Properties predicted by machine learning for real and hypothetical materials (not calculations).

Calculations on Au6PdMg2 (C2/m) with ML-r²SCAN yield an Im ε_inter at ħω = 0.75 eV of 51.
With ML-r²SCAN, we obtain for Au5S4 (I-42m) an Im ε_inter at ħω = 0.75 eV of 14.1.